Task: estimate the ML-r²SCAN+rVV10 shifted to the HSE06 gap result for KNaAuP in P21/m.
Answer: efficiency of an ideal solar cell 0.5 μm thick by direct absorption 24.7 %